Task: estimate the ML-r2SCAN result for orthorhombic Ti27CrTe13Se13 (Pmmn, #59).
Answer: J_s 0.01 T

Task: estimate the ML-r2SCAN result for triclinic Y5Pd2Si (P-1, #2).
Answer: resistivity–mean free path product along the worst axis 42 ×10⁻¹⁶ Ω m²

Q: What does ML-r2SCAN give for tetragonal BaPt2As2 (I4/mmm, #139)?
A: The interband imaginary permittivity ε″ at 1.5 eV is 13.

Task: estimate the ML-r2SCAN result for trigonal Ti2Cr3Mo4 (P-3m1, #164).
Answer: mean interband ε″ (800–2500 nm) 58

Q: What does ML-r2SCAN give for AgZn2AlS4 (I-42m)?
A: The largest longitudinal open-circuit electric field per unit uniaxial stress is 38 mV m/N.

Q: What does ML-r2SCAN give for amorphous Sr74Ir26 (at.%) (remark: a learned potential made the glass)?
A: The average coordination number is 10.

Task: estimate the ML-r2SCAN result for monoclinic SrMg2Pd2Ti2 (C2/m, #12).
Answer: energy of cohesion 3.6 eV atom⁻¹

Q: What does ML-r2SCAN give for orthorhombic ZrAl5Pt2 (Pbam, #55)?
A: The density ρ is 7.8 g/cm3.

Q: What does ML-r²SCAN+rVV10 give for monoclinic CsRbNa2I4 (P2/m, #10)?
A: The m_e*[001] is 0.3 m₀.

Task: estimate the ML-r²SCAN with HSE06 band edges result for nitrogen incorporated on the sulfur sublattice in tetragonal AgGaGeS4 (I-4, #82) (in the growth that favours it most) (remark: further charges may be stable).
Answer: formation energy in the 0 charge state with the Fermi level at the valence band maximum 3.0 eV

Task: estimate the ML-r²SCAN with HSE06 band edges result for lithium incorporated on the strontium sublattice in trigonal SrCu2GeS4 (P3221, #154) (remark: further charges may be stable).
Answer: charge-state transition level (0/-1) under the CBM 2.3 eV

Task: estimate the ML-r2SCAN result for orthorhombic Ac2AgS (Cmcm, #63).
Answer: mean interband ε″ (800–2500 nm) 31

Task: estimate the ML-r2SCAN result for Y2SeF4 (R-3m).
Answer: stabilisation energy of the electron polaron 162 meV

Q: What does ML-r²SCAN+rVV10 give for monoclinic Ag3InCe2S6 (C2/m, #12)?
A: The predicted min. direct gap is 0.3 eV.

Q: What does ML-r²SCAN+SOC give for NaBaH3 (Pm-3m)?
A: The r2SCAN band gap with spin-orbit coupling is 2.6 eV.

Task: estimate the ML-r2SCAN result for rhombohedral Tl3MoO3F3 (R3, #146).
Answer: predicted smallest same-k valence-to-conduction gap with SOC 3.3 eV

Task: estimate the ML-r2SCAN result for hexagonal Nd2Si3O9 (P63/mcm, #193).
Answer: band strength A of the most intense IR absorption 2940 km/mol

Q: What does ML-r2SCAN give for monoclinic Ba2Y2S5 (C2/m, #12)?
A: The mean atomic volume is 29 Å³ per atom.

Task: estimate the ML-r²SCAN shifted to the HSE06 gap result for orthorhombic CsMg2NH2 (Cmcm, #63).
Answer: Abbe number V_d 17

Q: What does ML-r²SCAN+rVV10 give for triclinic MgInH24C12Se (P-1, #2)?
A: The hole DOS effective mass is 7 m₀.

Task: estimate the ML-r2SCAN result for orthorhombic Eu3O4F (Cmcm, #63).
Answer: predicted min. direct gap 0.3 eV

Task: estimate the ML-r2SCAN result for triclinic Zn2Sn2Mo3 (P1, #1).
Answer: energy of cohesion 3.7 eV atom⁻¹

Q: What does ML-r2SCAN give for RhOs7 (P-6m2)?
A: The min(E_non-FM) − E_FM is 6 meV per magnetic atom.

Q: What does ML-r2SCAN give for Ni3Al (I-42m)?
A: The largest local spin moment inside an integration sphere is 0.5 Bohr magnetons.